Estimated by a model fitted to DFT

{"formula": "Pb(100) [Fm3̄m] on Pd₇Se₂(001) [P2₁/c]", "xc": "estimated r2SCAN+rVV10", "work of separation per unit area [J m⁻²]": 1.91}
{"formula": "Cu₂HgGeS₄(103) [I4̄2m] on Ba₂PCl(0001) [R3̄m]", "xc": "estimated r2SCAN+rVV10", "work of separation per unit area [J m⁻²]": 0.65}
{"formula": "P4/mmm FePt(100) on Im-3m Mo(110)", "xc": "estimated r2SCAN+rVV10", "work of separation per unit area [J m⁻²]": 4.77}
{"formula": "FeNi₃(100) [Pm3̄m] on Rh₂P(111) [Fm3̄m]", "xc": "estimated r2SCAN+rVV10", "work of separation per unit area [J m⁻²]": 3.35}